Values estimated by a neural network for real and hypothetical materials (not calculations):

Pd2B (110)/InN (0001)B contact, coincidence cell 2 by ML-r2SCAN+rVV10 with HSE06 band edges (remark: this method failed a lab check) -> φ_Bn -0.60 eV
Li (110)/ZrSe2 (0001) contact by ML-r2SCAN+rVV10 with HSE06 band edges (remark: this method failed a lab check) -> φ_Bn 0.12 eV
Au (100)/FeGa3 (001) contact by ML-r2SCAN+rVV10 with HSE06 band edges (remark: this method failed a lab check) -> φ_Bn 0.49 eV
Cmcm LaRh(010) on I4/mmm Ca4Bi2O(001) by ML-r2SCAN+rVV10 with HSE06 band edges (remark: this method failed a lab check) -> φ_Bn 0.42 eV
In (001)/CaSb2O6 (11-20) contact by ML-r2SCAN+rVV10 with HSE06 band edges (remark: this method failed a lab check) -> φ_Bn 0.96 eV
Co2FeGa (110)/KO (111) contact by ML-r2SCAN+rVV10 with HSE06 band edges (remark: this method failed a lab check) -> φ_Bn 3.34 eV
Cu (110)/LaCuOSe (101) contact by ML-r2SCAN+rVV10 with HSE06 band edges (remark: this method failed a lab check) -> φ_Bn 1.52 eV
ScRh3 (100)/TiO2 (100) (P42/mnm) contact by ML-r2SCAN+rVV10 with HSE06 band edges (remark: this method failed a lab check) -> φ_Bn 0.48 eV
HfH2 (112)/cubic ZnS (110) contact by ML-r2SCAN+rVV10 with HSE06 band edges (remark: this method failed a lab check) -> φ_Bn 1.20 eV
Ni2Si (100)/La2SiO5 (010) contact by ML-r2SCAN+rVV10 with HSE06 band edges (remark: this method failed a lab check) -> φ_Bn 2.52 eV
NdHg (110)/BaNiF6 (11-20) contact by ML-r2SCAN+rVV10 with HSE06 band edges (remark: this method failed a lab check; 4f levels left out) -> φ_Bn 0.43 eV
Ti3AlN (110)/hexagonal MoTe2 (0001) contact by ML-r2SCAN+rVV10 with HSE06 band edges (remark: this method failed a lab check) -> φ_Bn 0.42 eV
LaSe (100)/Ga3PO7 (11-20) contact by ML-r2SCAN+rVV10 with HSE06 band edges (remark: this method failed a lab check) -> φ_Bn 0.88 eV
TaO2 (100)/monoclinic Al2O3 (100) contact, coincidence cell 2 by ML-r2SCAN+rVV10 with HSE06 band edges (remark: this method failed a lab check) -> φ_Bn 2.53 eV
cubic TaN (100)/Cu2CdSnS4 (001) contact by ML-r2SCAN+rVV10 with HSE06 band edges (remark: this method failed a lab check) -> φ_Bn 0.27 eV
MoB (001)/RbErS2 (10-14) contact by ML-r2SCAN+rVV10 with HSE06 band edges (remark: this method failed a lab check; 4f levels left out) -> φ_Bn 1.04 eV
NiAl (110)/Mg3NF3 (100) contact by ML-r2SCAN+rVV10 with HSE06 band edges (remark: this method failed a lab check) -> φ_Bn 2.57 eV
C2/m CuAl(001) on P42/mnm TiO2(100) by ML-r2SCAN+rVV10 with HSE06 band edges (remark: this method failed a lab check) -> φ_Bn 0.47 eV
TiAl (101)/Rb2CaH4 (001) contact by ML-r2SCAN+rVV10 with HSE06 band edges (remark: this method failed a lab check) -> φ_Bn 0.82 eV
LaPb3 (110)/SnSe (100) (Pnma) contact by ML-r2SCAN+rVV10 with HSE06 band edges (remark: this method failed a lab check) -> φ_Bn 0.04 eV
P63/mcm Ti5Si3(10-10) on R-3m AgScO2(01-12) by ML-r2SCAN+rVV10 with HSE06 band edges (remark: this method failed a lab check) -> φ_Bn 0.84 eV
Mg (10-11)/PtP2 (100) contact by ML-r2SCAN+rVV10 with HSE06 band edges (remark: this method failed a lab check) -> φ_Bn 0.99 eV
P4/mmm NbRu(111) on Ia-3d Y3Al5O12(100) by ML-r2SCAN+rVV10 with HSE06 band edges (remark: this method failed a lab check) -> φ_Bn 1.60 eV
R-3m Y2C(0001) on P-3m1 La2O3(0001) by ML-r2SCAN+rVV10 with HSE06 band edges (remark: this method failed a lab check) -> φ_Bn 0.77 eV